Surrogate-model predictions for possibly hypothetical materials:

Formula	Space group	Theory	Unscreened plasma energy of free electrons [eV]
Zn3PtSc3	C2/m	ML-r²SCAN	3.17